These calculated values have been blurred a little, so none is exact

We ran approximate HSE06 on aluminum replacing a germanium atom paired with phosphorus on the germanium site in germanium and found that its energy gain upon Al_Ge(-1) + P_Ge(+1) → Al_Ge–P_Ge(0) is 0.56 eV.